Values estimated by a neural network for real and hypothetical materials (not calculations)

Formula, Space group, System, Functional, Ionization energy [eV]
As3BiS6, "P21/m, #11", (100) facet, ML-r2SCAN+rVV10, 5.44